{"compound": "Zn3CdPt4Se12", "space_group": "P312", "method": "ML-r2SCAN+rVV10", "cohesive energy [eV atom⁻¹]": 3.66}